Estimates from a network trained on simulations for possibly hypothetical materials (not calculations)

[ML-r²SCAN+rVV10] Rb3CaGe2Cl9 (space group P-3m1): energy separation ΔE to the next valence band = 1.914 eV
[ML-r²SCAN+U+rVV10] Tl3Mo2Br9 (space group P63/mmc): electron effective mass along c = 2.17 mₑ
[ML-r²SCAN] KGdZrO4 (space group P1): maximum local moment m_max = 6.9 μ_B
[ML-r²SCAN] Pt3Bi2Ga2 (space group P21/c): figure of merit ρ_0λ = 18.2 ×10⁻¹⁶ Ω m²